# Values estimated by a neural network for real and hypothetical materials (not first-principles results)

ML-DFT-r2SCAN predicts that AuMn2P2 (space group I4/mmm) has an intrinsic resistivity at 300 K of 49 uOhm cm.
ML-DFT-r2SCAN predicts that ordered Si3.5Ge0.5Ag3Os (space group Pmmm) has an intrinsic resistivity at 300 K of 29.1 uOhm cm.